ordered Mg₀.₄Cd₀.₆Se [No. 119], vanadium on the magnesium site, in the growth environment that most promotes this defect | ML-r2SCAN+rVV10 with HSE06 band edges (remark: further charges may be stable) | formation energy with Fermi level in mid gap: 0.73 eV
Ag₅Zn₅Y₂La₃Te₁₅ [No. 62] | ML-r2SCAN | bulk modulus: 46.9 GPa
non-crystalline GeO₂/Al₂O₃-doped HfO₂ (12.6 mol% GeO₂ and 5.3 mol% Al₂O₃) | ML-r2SCAN with HSE06's shift (remark: a learned potential made the glass; this method failed a lab check) | estimated Tauc gap: 5.39 eV
Pd₂BaS₃ [No. 92], sulfur monovacancy | ML-r2SCAN with HSE06 band edges (remark: further charges may be stable) | transition level above valence band (+1/0): 0.49 eV
ZnInAlO4 [Cmcm], interstitial Cl | an ML model of the study of a defect (r2SCAN, against HSE06's band edges, with one trapped carrier's self-interaction removed) (remark: further charges may be stable) | defect's formation energy in mid-gap, under the growth that favours it: 4.50 eV
film of K(110) on BeO(10−10) (wurtzite type) | ML-r2SCAN+rVV10 with HSE06 band edges | electron barrier: 3.49 eV
RhPtSi [P4/nmm] | ML-r2SCAN | estimated band gap: 0.00 eV
Hf₅Ge₄ [No. 62], (121) surface plane | ML-r2SCAN | work function: 4.13 eV
non-crystalline TiO₂-HfO₂-La₂O₃ (molar ratio 54.5:38.5:7) | ML-r2SCAN with HSE06's shift (remark: a learned potential made the glass; this method failed a lab check) | estimated Tauc gap: 4.27 eV
Ta₂K₂Ge₆Te₉O₉ [No. 2] | ML-r2SCAN | electron effective mass: 0.58 m_e
NiPd2Pt9 [P4/mmm] | ML-r2SCAN | estimated band gap: 0.00 eV
Ru₃InSc₂Li₉O₁₅ [No. 14] | ML-r2SCAN | formation energy: -2.16 eV/atom
double-layer Nb₂CS₂ | ML-r2SCAN+rVV10 (remark: this method failed a lab check) | work of separation: 0.384 J/m²
Nb₂ZrAs [No. 63] | ML-r2SCAN+rVV10 | plasma frequency: 3.64 eV
Al₂Fe₃Si₄ [No. 63] | ML-r2SCAN | estimated band gap: 0.00 eV
SnRb₂Ge₂S₆ [No. 147] | ML-r2SCAN+rVV10 | electron effective mass: 0.51 m_e